Formula  Functional  Remark  Young's modulus [GPa]
amorphous W87Fe13 oxide  ML-r²SCAN+rVV10  a learned potential made the glass  39.9
a-Si0.83Ca0.13B0.04O1.023N0.551  ML-r²SCAN+rVV10  a learned potential made the glass  110
amorphous Ca58P31Mo11 oxide  ML-r²SCAN+rVV10  a learned potential made the glass  61
amorphous 60.6SiO2–21.2Na2O–18.2GeO2 (mol%)  ML-r²SCAN+rVV10  a learned potential made the glass  52.1